Predictions of a model fitted to DFT for real and hypothetical materials:

- CaGe₂IrMg (I4̄m2): ML-r²SCAN unscreened plasma frequency 4.0 eV
- CoGa₂Rh (P4/mmm): ML-r²SCAN formation energy -0.4 eV per atom
- orthorhombic LaFeO₃(100)/cubic CsH(110) stack: ML-r2SCAN+rVV10 with HSE06 band edges VBM of LaFeO₃ relative to CsH -0.5 eV
- Cd(0001) on NaTaO3(001) (orthorhombic perovskite structure): ML-r2SCAN+rVV10 (remark: this method failed a lab check) reversible work per unit area to separate the interface into two free surfaces 0.5 J/m2
- MgO₄Tl₂ (I4₁/amd), (001) facet: ML-r²SCAN IP 6.2 eV
- F₂Ge (Pnma): ML-r2SCAN+D4 estimated bandgap 4.6 eV
- P42/mnm Ti2N(110) on P63/mmc BaNiO3(11-20): ML-r2SCAN+rVV10 with HSE06 band edges (remark: this method failed a lab check) electron Schottky barrier 0.5 eV
- AgSiY (Pnma), (301) facet: ML-r²SCAN work function Φ 3.7 eV
- Al₅B₆O₁₈Y (P3̄): ML-HSE06 estimated bandgap 7.6 eV
- HfTeSe4 (C2/m): ML-r2SCAN+rVV10 effective mass of electrons 0.27 m_e
- Re(101̄0)/1L GeSe: ML-r2SCAN+rVV10 with HSE06 band edges (remark: this method failed a lab check) electron Schottky barrier 0.8 eV
- GaMgN₅Sc₂Zr (P3m1): ML-r²SCAN bulk modulus 189 GPa
- LaRu₂ contact on InGaAs₂(001): ML-r²SCAN specific interface energy γ_i -1.6 J/m2
- CaFe₂O₃ (Pmmn), (110) facet, from the bulk band edges: ML-r²SCAN IP 3.5 eV
- In₂NiS₄ (I4̄2m): ML-r2SCAN+rVV10 bulk modulus 39 GPa
- Y2Hf5Nb3C10 (C2/m), (001) surface: ML-r²SCAN work function Φ 2.6 eV
- CaCsPS₄ (P2₁/m): ML-HSE06 estimated bandgap 3.7 eV
- Be₁₁Lu₂P₂₄Si₁₁ (P1): ML-GW (G0W0 from r2SCAN) estimated bandgap 1.7 eV
- Nb, La as a dilute alloying solute: ML-r²SCAN heat of solution ΔH_sol from the pure element 2.0 eV
- FePSe (P21/c), neutral Se vacancy, Se-rich: ML-r2SCAN+rVV10 formation energy E_f 3.6 eV
- interface of Al₀.₃₇₅Ga₀.₆₂₅As with InAs on a (001) InAs substrate: ML-HSE06 + SOC (remark: this method failed a lab check) CBM of InAs relative to Al₀.₃₇₅Ga₀.₆₂₅As -0.5 eV
- amorphous Ta63Bi25W6Al6 oxide: ML-r2SCAN+rVV10 (remark: a learned potential made the glass) energy of formation from the elements -2.7 eV per atom
- AlTmO3 (R3c): ML-HSE06 formation energy -3.5 eV per atom
- YS contact on InAs(110): ML-r2SCAN with HSE06 band edges (remark: this method failed a lab check) electron Schottky barrier -0.4 eV
- Si-Ca-Zr-O glass (cation ratio Si:Ca:Zr = 52:37:11): ML-r²SCAN (remark: a learned potential made the glass) DC dielectric constant 9
- Ba₄Ni₄S₅Te₁₅Y₈ (R32): ML-r²SCAN effective mass of a hole (m*_h) 1.0 m_e
- Sc₂Se₂Te (Immm), point defect F_Se: ML-HSE06 (remark: further charges may be stable) charge-state transition level (0/+) referenced to the VBM 1.4 eV
- O13Ge2 (P-1): ML-r²SCAN shear modulus 9 GPa
- Mg2ScSiAgTe6 (C2/c): ML-r2SCAN+rVV10 effective mass of a hole (m*_h) 0.7 m_e
- Ge₂O₂₄PbTi₁₂ (P4/mmm): ML-r2SCAN+U+rVV10 estimated bandgap 0.9 eV
- InF3 (P4/nmm), V on In's site, in the growth that favours it most: ML-r2SCAN with HSE06 band edges (remark: further charges may be stable) midgap formation energy -0.4 eV
- Ni₆SbTe₂ (I4mm), (107) facet: ML-r2SCAN+rVV10 surface energy σ 1.0 J/m2